## LiLaGeO4 [Pnma]
ML-r2SCAN results
phonon contribution to the Helmholtz free energy (T = 50 K): 64 meV per atom

## AgSnO(SbO4) [C2/c, No. 15]
ML-r2SCAN results
phonon contribution to the Helmholtz free energy (T = 50 K): 64 meV per atom